At the ML-r2SCAN level, the (20-1) surface of MnBi2Pd4Pt7 (C2/m) shows a specific surface energy of 1.25 J m-2.